Estimates for ideal, clean interfaces

film of cubic InTe (110) on orthorhombic CoGe$_2$ (110) by ML-estimated r²SCAN+rVV10 => work of separation (WoS) 1.5 J/m²
film of rhombohedral Ti$_5$Al$_2$C$_3$ (0001) on orthorhombic CaSO$_4$ (001) by ML-estimated r²SCAN+rVV10 (remark: this method failed a lab check: work of separation) => work of separation (WoS) 0.9 J/m²
Fm-3m InTe(100) on I-42m Cu2CdSnTe4(101) by ML-estimated r²SCAN+rVV10 (remark: this method failed a lab check: work of separation) => work of separation (WoS) 0.6 J/m²
film of cubic Fe (111) on rhombohedral Mo$_3$Te$_4$ (01$\bar{1}$2) by ML-estimated r²SCAN+rVV10 => work of separation (WoS) 1.9 J/m²
film of orthorhombic SnS (100) on rhombohedral RbLaO$_2$ (0001) by ML-estimated r²SCAN+rVV10 => work of separation (WoS) 0.2 J/m²
film of tetragonal Ta$_2$Ni (211) on cubic LaMg (100) by ML-estimated r²SCAN+rVV10 => work of separation (WoS) 2.7 J/m²
film of cubic VRh$_3$ (110) on trigonal CaI$_2$ (0001) by ML-estimated r²SCAN+rVV10 (remark: this method failed a lab check: work of separation) => work of separation (WoS) 0.8 J/m²
R-3m CuGaO2(01-12) on I-4 ZnGa2Te4(100) by ML-estimated r²SCAN+rVV10 => work of separation (WoS) 0.3 J/m²
film of orthorhombic NiSi (001) on cubic ScAs (100) by ML-estimated r²SCAN+rVV10 => work of separation (WoS) 1.6 J/m²
film of cubic TiW (111) [bcc (111)] on monoclinic YNbO$_4$ (22$\bar{1}$) by ML-estimated r²SCAN+rVV10 (remark: this method failed a lab check: work of separation) => work of separation (WoS) 2.4 J/m²
Fm-3m Ni(100) on R-3m Pt2Te3(0001) by ML-estimated r²SCAN+rVV10 => work of separation (WoS) 2 J/m²
Pnma PtSi(100) on P63/mmc K3Bi(0001) by ML-estimated r²SCAN+rVV10 (remark: this method failed a lab check: work of separation) => work of separation (WoS) 1.1 J/m²